1. HfSiO<sub>4</sub> (110)/Cu<sub>2</sub>HgSiS<sub>4</sub> (010) heterostructure: ML-r²SCAN+rVV10 with HSE06 band edges valence-band edge of HfSiO<sub>4</sub> above that of Cu<sub>2</sub>HgSiS<sub>4</sub> -3.62 eV
2. tetragonal GeO<sub>2</sub> (100)/cubic CuI (110) heterostructure, lattice match 2: ML-r²SCAN+rVV10 with HSE06 band edges valence-band edge of GeO<sub>2</sub> above that of CuI -3.37 eV
3. Pnma Sr2Sn(100) on Cmc21 ZrGeTe4(010): ML-r²SCAN+rVV10 with HSE06 band edges valence-band edge of Sr<sub>2</sub>Sn above that of ZrGeTe<sub>4</sub> 0.32 eV
4. MnTiO<sub>3</sub> (01-12)/B<sub>6</sub>P (0001) heterostructure: ML-r²SCAN+rVV10 with HSE06 band edges valence-band edge of MnTiO<sub>3</sub> above that of B<sub>6</sub>P -0.81 eV
5. cubic GeTe (111)/Ho<sub>2</sub>O<sub>2</sub>Se (0001) heterostructure: ML-r²SCAN+rVV10 with HSE06 band edges (remark: 4f levels left out) valence-band edge of GeTe above that of Ho<sub>2</sub>O<sub>2</sub>Se 1.11 eV
6. CaS (100)/AlN (10-10) heterostructure: ML-r²SCAN+rVV10 with HSE06 band edges valence-band edge of CaS above that of AlN 0.51 eV
7. cubic GeTe (100)/trigonal La<sub>2</sub>O<sub>3</sub> (0001) heterostructure, lattice match 2: ML-r²SCAN+rVV10 with HSE06 band edges valence-band edge of GeTe above that of La<sub>2</sub>O<sub>3</sub> 2.92 eV
8. Sb<sub>2</sub>Se<sub>3</sub> (100)/trigonal SiO<sub>2</sub> (01-11) heterostructure: ML-r²SCAN+rVV10 with HSE06 band edges valence-band edge of Sb<sub>2</sub>Se<sub>3</sub> above that of SiO<sub>2</sub> 3.35 eV
9. P (010)/LaP (100) heterostructure: ML-r²SCAN+rVV10 with HSE06 band edges valence-band edge of P above that of LaP 0.00 eV
10. Mg<sub>2</sub>Ge (110)/Si (100) heterostructure: ML-r²SCAN+rVV10 with HSE06 band edges valence-band edge of Mg<sub>2</sub>Ge above that of Si 0.36 eV
11. Sr<sub>4</sub>P<sub>2</sub>O (001)/RuGa<sub>2</sub> (001) heterostructure: ML-r²SCAN+rVV10 with HSE06 band edges valence-band edge of Sr<sub>4</sub>P<sub>2</sub>O above that of RuGa<sub>2</sub> -1.45 eV
12. MgI<sub>2</sub> (01-11)/InGaAs<sub>2</sub> (001) [zincblende (100)] heterostructure: ML-r²SCAN+rVV10 with HSE06 band edges valence-band edge of MgI<sub>2</sub> above that of InGaAs<sub>2</sub> -1.88 eV